Estimated by a model fitted to DFT

BaTiF6 (01-12)/TbN (100) junction / estimated r2SCAN+rVV10 / work of separation: 0.88 J/m²
La2Zr2O7 (110)/CaF2 (110) junction / estimated r2SCAN+rVV10 / work of separation: 1.05 J/m²
I4/mmm In(110) on P63mc ZnO(10-10) / estimated r2SCAN+rVV10 (remark: this method failed a lab check: work of separation) / work of separation: 1.08 J/m²
LaTe (100)/Ni (110) junction / estimated r2SCAN+rVV10 / work of separation: 2.45 J/m²
Ir (111)/In (110) junction / estimated r2SCAN+rVV10 / work of separation: 3.22 J/m²
Pmn21 TaIrTe4(001) on Pm-3m BaSnO3(110) / estimated r2SCAN+rVV10 (remark: this method failed a lab check: work of separation) / work of separation: 0.44 J/m²
ZrB2 (0001)/TmAu (111) junction / estimated r2SCAN+rVV10 / work of separation: 3.49 J/m²
NdHg (110)/SmSI (0001) junction / estimated r2SCAN+rVV10 (remark: this method failed a lab check: work of separation) / work of separation: 0.66 J/m²
I4/mcm Mo5Si3(101) on P63/mmc Hf(0001) / estimated r2SCAN+rVV10 / work of separation: 4.47 J/m²
ZrRh3 (110)/Pd3Sn (110) junction / estimated r2SCAN+rVV10 / work of separation: 4.73 J/m²
Cu2ZnSnS4 (100)/Cu2WS4 (001) junction / estimated r2SCAN+rVV10 / work of separation: 0.21 J/m²
SrCaSi (001)/SnNb2O6 (100) junction / estimated r2SCAN+rVV10 / work of separation: 1.54 J/m²